{"formula": "Ca₂Zn₂As₃", "sg": "#12", "xc": "ML-hybrid DFT (HSE06)", "high-frequency dielectric constant": 10.6}
{"formula": "Na₂TeP₂O₇", "sg": "#2", "xc": "ML-hybrid DFT (HSE06)", "high-frequency dielectric constant": 2.75}
{"formula": "SbS2", "sg": "P-1", "xc": "ML-hybrid DFT (HSE06)", "high-frequency dielectric constant": 9.5}
{"formula": "InGa3N4", "sg": "Cmcm", "xc": "ML-DFT (r2SCAN)", "ε_∞ (r2SCAN)": 6.08}
{"formula": "Ba₂SrRhF₁₀", "sg": "#2", "xc": "ML-DFT (r2SCAN)", "high-frequency dielectric constant": 2.75}
{"formula": "NaTlO2", "sg": "R-3m", "xc": "ML-hybrid DFT (HSE06)", "high-frequency dielectric constant": 4.33}
{"formula": "C₅H₁₁NNiO₇S", "sg": "#4", "xc": "ML-DFT (r2SCAN)", "ε_∞ (r2SCAN)": 2.64}
{"formula": "TbIrSe₃", "sg": "#62", "xc": "ML-hybrid DFT (HSE06)", "high-frequency dielectric constant": 12.3}
{"formula": "K₄CuTeO₆", "sg": "#2", "xc": "ML-DFT (r2SCAN)", "high-frequency dielectric constant": 3.26}
{"formula": "La₂CuSbSe₅", "sg": "#62", "xc": "ML-DFT (r2SCAN)", "high-frequency dielectric constant": 12.9}
{"formula": "BaSnSb₂S₆", "sg": "#9", "xc": "ML-DFT (r2SCAN)", "high-frequency dielectric constant": 6.61}
{"formula": "KLiLaYO₄", "sg": "#115", "xc": "ML-r2SCAN0", "high-frequency dielectric constant": 3.22}
{"formula": "Mg₂SiSe₄", "sg": "#121", "xc": "ML-r2SCAN and r2SCAN+rVV10", "high-frequency dielectric constant": 4.62}
{"formula": "In₂Sc₄O₉", "sg": "#165", "xc": "ML-HSE06, on the structure from r2SCAN", "optical dielectric constant ε_∞ calculated with HSE06": 4.06}
{"formula": "EuSrCu₂Se₂F₂", "sg": "#99", "xc": "ML-DFT (r2SCAN)", "high-frequency dielectric constant": 5.86}
{"formula": "Ga₅Sn₅Si₅AsP₄", "sg": "#31", "xc": "ML-DFT (r2SCAN)", "ε_∞ (r2SCAN)": 12.6}